ML-r²SCAN gives the YIn3/Si(100) contact, with interfacial Er an interface energy of 0.37 J/m².
ML-r²SCAN predicts that the ZrSi/InAlP2(110) contact has an interface energy of 0.56 J/m².